According to ML-r²SCAN with HSE06's shift, 42.2SiO2-40BaO-8.1Lu2O3-9.7SrO glass (mol%) (remark: a learned potential made the glass; this method failed a lab check) has an estimated E_g (Tauc) of 5.58 eV.
According to ML-r2SCAN, the (011) face of hafnium molybdenum nitride Hf3MoN3 in Cmcm, no. 63 has a surface energy of 2.28 J m⁻².
At the ML-r2SCAN level, Mo78Ni12Nb10 glass (remark: a learned potential made the glass) shows an energy of formation ΔE_f of 0.26 eV/atom.
According to ML-r2SCAN, a dilute Sn solute in Hf in P6/mmm has an E_sol relative to the pure solute element of -0.74 eV.
According to ML-r2SCAN, dilute-limit Ga incorporation in rhodium in Fm-3m, no. 225 has an E_sol relative to the pure solute element of -1.23 eV.
According to an ML model of a learned potential, As48Ge4Te48 glass has a density of 5.26 g/cc.
At the ML-r²SCAN and r²SCAN+rVV10 level, the titanium tin oxide Ti2SnO5 in P21/m, no. 11 shows an ε(0) of 31.5.
According to ML-r2SCAN, NbIr3 on CdTe(110) has an interface energy of 1.59 J m⁻².
According to ML-r2SCAN, the Cu–Rh exchange defect in copper rhodium selenide Cu3RhSe4 in I-42m, no. 121 (charge: 0) has a defect formation energy E_form of a closely spaced antisite pair of 0.32 eV.
At the ML-HSE06 + SOC level, CdS0.375Se0.625/GaP0.0625Sb0.9375 on GaSb(001) (remark: this method failed a lab check) shows a valence band offset of CdS0.375Se0.625 with respect to GaP0.0625Sb0.9375 of -1.51 eV.
According to ML-r2SCAN, the titanium zinc germanide TiZnGe in I4/mmm, no. 139 has a bulk elastic modulus of 116 GPa.
According to ML-r²SCAN+rVV10, the copper selenide Cu3Se4 in R-3m, no. 166 has an estimated band gap of 0.00 eV.